Output of a DFT surrogate (not first-principles results):

Task: estimate the ML-r2SCAN result for Mg5Rh14H10 [Fmmm, orthorhombic].
Answer: plasma frequency 4.42 eV

Q: What does ML-r2SCAN+rVV10 give for amorphous Sn-doped ZrO2 (9 cation % Sn) (remark: a learned potential made the glass)?
A: The Young's modulus is 139 GPa.

Task: estimate the ML-r2SCAN result for CdTe(001) with a Ta2Ni overlayer.
Answer: interface energy 0.94 J/m²

Task: estimate the ML-r2SCAN result for amorphous In83Hf17 oxide (remark: a learned potential made the glass).
Answer: static dielectric constant 17.1

Q: What does ML-r2SCAN give for titanium containing dissolved tin at 700 kelvin?
A: The free energy of segregation to grain boundaries is -0.23 eV.

Q: What does ML-r2SCAN give for La6CoPt5 [Cmmm]?
A: The estimated band gap is 0.00 eV.

Q: What does ML-r2SCAN+rVV10 give for amorphous Sr-Si-O (cation ratio Sr:Si = 79:21) (remark: a learned potential made the glass)?
A: The density is 4.24 g/cm³.

Task: estimate the ML-r2SCAN+rVV10 with HSE06 band edges result for Ni(001) on BaF2(111) (fluorite structure).
Answer: electron barrier 3.23 eV

Task: estimate the ML-r2SCAN on a learned potential's paths result for Fe migration by the vacancy mechanism in FePd6Te [P4/mmm] (path: the easiest).
Answer: migration barrier 1.34 eV

Q: What does ML-r2SCAN give for one gallium and one magnesium atom with their lattice sites swapped in Mg2Au5Ga [Fm-3m, cubic] (charge: 0)?
A: The energy to exchange two nearby atoms is 0.25 eV.

Task: estimate the ML-r2SCAN result for La15Zr3Ga33Ni19Ru2 [I4/m, tetragonal].
Answer: estimated band gap 0.00 eV

Task: estimate the ML-r2SCAN+rVV10 with HSE06 band edges result for BiScO3(010) [Cc] grown on CaCd2Sb2(10-11) [P-3m1].
Answer: valence offset (film less substrate) -3.22 eV